Task: estimate the ML-r2SCAN result for the calcium selenide CaSe<sub>3</sub> in P-42<sub>1</sub>m, no. 113.
Answer: longitudinal sound speed 3.7 km/s

Q: What does ML-r2SCAN+rVV10 give for the lithium zinc aluminum sulfide LiZn<sub>2</sub>AlS<sub>4</sub> in Pc, no. 7?
A: The longitudinal sound speed is 5.7 km/s.